Neural-network predictions (not calculations).

Nb2Ni4FAl (space group P4/mmm, no. 123)
functional: ML-r²SCAN
ħω_p: 3.93 eV

Ni8AsS8 (space group Fm-3m, no. 225)
functional: ML-r²SCAN
ħω_p: 2.60 eV

YScGe3 (space group P63/mmc)
functional: ML-r²SCAN
ħω_p: 3.14 eV

Sr2Si7Ni6Pt2 (space group P6/mmm, no. 191)
functional: ML-r²SCAN
ħω_p: 4.23 eV

SrY5Se6 (space group C2/m)
functional: ML-r2SCAN+rVV10, from the Fermi surface
mean plasma frequency: 4.61 eV

W3NiPd4 (space group I4/mmm, no. 139)
functional: ML-r²SCAN
ħω_p: 4.30 eV

Yb2Fe3O7 (space group Cmc21, no. 36)
functional: ML-r2SCAN+U
ħω_p: 0.37 eV

CeUTaSnPt3 (space group P4/mmm, no. 123)
functional: ML-r²SCAN
ħω_p: 2.51 eV

La2Pt6P3 (space group I41/amd, no. 141)
functional: ML-r²SCAN
ħω_p: 2.73 eV

Zr2Ga5Ir (space group Pbam, no. 55)
functional: ML-r²SCAN
ħω_p: 4.52 eV

Mn2AlZn21Fe35 (space group P2, no. 3)
functional: ML-r²SCAN
ħω_p: 3.76 eV

HfCo2Be (space group Fm-3m, no. 225)
functional: ML-r²SCAN
ħω_p: 3.35 eV

Hf2Mg3Sb3Pt8 (space group Pmma, no. 51)
functional: ML-r²SCAN
ħω_p: 3.33 eV

ordered TiAlAs0.5P0.5Pd5 (space group P3m1, no. 156)
functional: ML-r²SCAN
ħω_p: 2.74 eV

W2C (space group Pbcn)
functional: ML-r²SCAN
ħω_p: 5.01 eV

Mg4Ga2Ag11Au4 (space group C2/m)
functional: ML-r²SCAN
ħω_p: 6.27 eV

GdAg2Si2 (space group I4/mmm, no. 139)
functional: ML-r²SCAN
ħω_p: 4.13 eV

Hf6CuBi2 (space group P-62m, no. 189)
functional: ML-r²SCAN
r2SCAN plasma frequency: 3.07 eV

Sc12Ga7Ag3Pd9Pt3 (space group R3m)
functional: ML-r²SCAN
ħω_p: 2.64 eV

Zr6CoSn2 (space group P-62m, no. 189)
functional: ML-r²SCAN
ħω_p: 3.44 eV

Mg3AgZn4 (space group Immm)
functional: ML-r²SCAN
ħω_p: 7.18 eV

TiNb2O4 (space group P1)
functional: ML-r2SCAN+U+rVV10
ħω_p: 1.05 eV

SrLaNiSi (space group R3m, no. 160)
functional: ML-r2SCAN+rVV10
ħω_p: 2.76 eV

Y2Sc3Cu2 (space group C2/m, no. 12)
functional: ML-r²SCAN
ħω_p: 1.99 eV

MnScSe3 (space group R-3, no. 148)
functional: ML-r²SCAN
ħω_p: 1.52 eV

Y2GaGe (space group Amm2, no. 38)
functional: ML-r²SCAN
ħω_p: 3.30 eV

PdV (space group Pm-3m)
functional: ML-r2SCAN, from the Fermi surface
mean plasma frequency: 4.29 eV

W5SiB18 (space group P3m1, no. 156)
functional: ML-r²SCAN
ħω_p: 2.98 eV

Ti5NbSn2 (space group I4/mmm, no. 139)
functional: ML-r²SCAN
ħω_p: 2.66 eV

YHf2Cu3Si2Pt (space group P3m1)
functional: ML-r²SCAN
ħω_p: 1.70 eV

EuAgAu2 (space group P2/m)
functional: ML-r²SCAN
ħω_p: 4.06 eV

Pd2W3 (space group P-3m1, no. 164)
functional: ML-r2SCAN, from the Fermi surface
mean plasma frequency: 5.51 eV